Calculated results with some random noise added

SiC (F-43m), Al migration by the vacancy mechanism, 3C, on Si's site, paired with a vacancy of Si, charge -1 | approximate r2SCAN (remark: The program warned of excitonic_instability at the lowest form or on the highest hop, so an electronic state may not be the lowest; At the highest saddle the closed shell isn't the lowest electronic state; If the spin changes on the way, to 2 unpaired electrons, the barrier in r2SCAN could be as low as 4.79 eV; If the spin changes on the way, to 2 unpaired electrons, the barrier in HSE06 could be as low as 5.42 eV) | three-dimensional migration energy: 5.62 eV
diamond cubic Si, As_{Si}-Nᵢ complex | approximate HSE06 | binding energy of the complex (energy released on pairing) for neutral defects: 0.98 eV
baddeleyite (ZrO₂), Ge_{Zr}-Ge_{Zr} complex | approximate HSE06 | binding energy of the complex (energy released on pairing) for Ge_{Zr}× + Ge_{Zr}× ⇌ (Ge_{Zr}–Ge_{Zr})×: 0.24 eV
alpha-Al₂O₃ (R-3c), C_{Al}-Ge_{Al} complex | approximate HSE06 | binding energy of the complex (energy released on pairing) for C_{Al}′ + Ge_{Al}• ⇌ (C_{Al}–Ge_{Al})×: 1.16 eV
monoclinic HfO₂, Nb_{Hf}-Fᵢ complex | approximate HSE06 (remark: Nb_Hf–F_i can rearrange into a lower defect) | (−1/−2) level relative to the valence band maximum: 4.89 eV
zinc-blende GaAs (F-43m), In_{Ga}-v_{Ga} complex | approximate HSE06 (remark: In_Ga–v_Ga can rearrange into a lower defect; v_Ga can rearrange into a lower defect) | binding energy of the complex (energy released on pairing) for In_{Ga}× + v_{Ga}′ ⇌ (In_{Ga}–v_{Ga})′: 0.25 eV